These calculated values have been blurred a little, so none is exact

Within approximate HSE, the vacancy–nitrogen complex (V(O)–N(O)) in sinoite (Si2N2O) is found to have a (2−/−) double acceptor level below the conduction band of 0.59 eV.